To the reader: each result here is what a machine-learned model estimates the named functional would give, not a calculation or measurement. Some random noise has been added.

This section concerns the N(O)-Cᵢ associate in wurtzite ZnO, whose binding energy (positive if they attract) (between neutral defects) in surrogate DFT-HSE06 is about 2.69 eV.
Going by surrogate DFT-r2SCAN, the interface segregation energy (lowest-energy interface site minus semiconductor bulk site) for one Au atom in an interstitial position at the plane of contact between amorphous Ta$_{0.8}$B$_{0.2}$O$_{2.3}$ and Si$_{3}$Ge (001) (remark: an idealized interface; a learned potential made the glass) should be -1.69 eV.
In surrogate DFT-HSE06, the binding energy of the complex (energy cost of separating the pair) for neutral pair from neutral constituents associated with a carbon–niobium defect pair (C_O–Nbᵢ) in α-quartz germanium dioxide is 5.6 eV.
Surrogate DFT-r2SCAN interfacial work of separation for Ag (111)/Pd$_{2}$Si (10$\bar{1}$1) (Fe2P structure) with 3.5e14 O atoms per square centimetre between film and substrate (remark: not checked against measurements): 1.1 J/m^2.
With exchange and correlation described by surrogate DFT-r2SCAN, the interface segregation energy (referenced to the dopant inside the semiconductor, negative if the best interface site attracts it) for V$_{3}$Ge on SiGe (001) with a substitutional Be atom at the interface (remark: an idealized interface) is about -1.1 eV.
Based on surrogate r2SCAN+rVV10, the relaxed film-substrate work of separation for RuAl (110) bonded to TaB (111) (CrB structure) with Mn at a coverage of 0.81 ML in between (remark: this method has passed no lab check, and failed one on pairs that react) is estimated at 4.8 J/m^2.
Going by surrogate r2SCAN+rVV10, the relaxed work of separation (cost per unit area of detaching the film, with the impurity on the more favourable face) for Pd (001) on HfO$_{2}$ ($\bar{1}$11) (baddeleyite structure) with S at a coverage of 0.89 ML between them (remark: this method failed a lab check: a work of adhesion's change between two substrates) should be 0.6 J/m^2.
Within surrogate DFT-r2SCAN, the segregation energy (final minus initial energy as the dopant leaves the semiconductor interior for the best interface site) for the Pd interstitial at the interface between NbN and Si (001) (remark: an idealized interface) comes to -1.2 eV.
